BeO (112̄0) (P6₃mc) with a Cu₂SnTe₃ (010) (Imm2) overlayer
functional: ML-r2SCAN+rVV10 with HSE06 band edges
remark: this method failed a lab check
n-type SBH: 5.35 eV

Cs₂HgO₂ [I4/mmm]
functional: ML-r²SCAN
m_e*: 1.17 m0

melt-quenched amorphous Se₅₃Ga₃₄As₁₃
functional: ML-r2SCAN with HSE06's shift
remark: a learned potential made the glass; this method failed a lab check
estimated optical gap E_opt from Tauc extrapolation: 1.64 eV

Cl₄CsNiRb [P4/mmm]
functional: ML-r2SCAN+rVV10
B_0: 20.8 GPa

Cd₂Cl₆Cu₆I₈Re [P1̄]
functional: ML-r2SCAN+rVV10
m_e*: 5.7 m0

Al₄La [P4̄m2]
functional: ML-r²SCAN
resistivity ρ at 300 K: 26.2 μΩ cm

CoScTe [Cm], Sc migration by the vacancy mechanism, charge: 2, path: the easiest
functional: ML-r2SCAN+rVV10 on a learned potential's paths
E_m: 1.72 eV

In₀.₅₆₂₅Ga₀.₄₃₇₅As₀.₅P₀.₅–Al₀.₆₈₇₅Ga₀.₃₁₂₅As₀.₇₅Sb₀.₂₅ heterointerface, (001) orientation, at the in-plane lattice constant of InP
functional: ML-HSE06 + spin-orbit coupling
remark: this method failed a lab check
hole barrier from In₀.₅₆₂₅Ga₀.₄₃₇₅As₀.₅P₀.₅ into Al₀.₆₈₇₅Ga₀.₃₁₂₅As₀.₇₅Sb₀.₂₅: -0.12 eV